# Properties predicted by machine learning for real and hypothetical materials (not calculations)

With ML-r2SCAN, we obtain for the (130) facet of NpTi₃O in Cmcm, no. 63 an adsorption energy of F by r2SCAN of -2.87 eV.
Calculations on the (110) facet of SnZnCuNi in F4̄3m, no. 216 with ML-RPBE yield an adsorption energy of H by RPBE of -0.08 eV.
Calculations on the (112) facet of Ag₃Mg₈CaCs₈ in I4₁/amd, no. 141 with ML-RPBE yield an adsorption energy of CH3 by RPBE of 0.54 eV.
Calculations on the (112) facet of RhPd₂Ba in P4/mmm, no. 123 with ML-RPBE yield an adsorption energy of Cl by RPBE of -1.74 eV.